1. Bi2Te2S (P-3c1): ML-DFT-HSE06 electronic permittivity 17.2
2. SrSb2O4 (C2/m): ML-r2SCAN and r2SCAN+rVV10 electronic permittivity 4.06